These calculated values have been blurred a little, so none is exact

Hf0.5Zr0.5O2 in hafnia's polar orthorhombic form, with Hf and Zr in alternate (001) planes, Sr at a site normally held by Hf and a single O vacancy side by side by approximate HSE06 (remark: the host may rearrange around Sr_Hf–v_O(+2)) → binding energy (positive if they attract) (Sr_Hf(0) + v_O(+2) → Sr_Hf–v_O(+2)) 1.28 eV
α-quartz SiO2, C_O substitutional defect as a nearest neighbour of F at an interstitial site by approximate HSE06 (remark: C_O–F_i can rearrange into a lower defect; F_i can rearrange into a lower defect) → pair binding energy at total charge 0 4.46 eV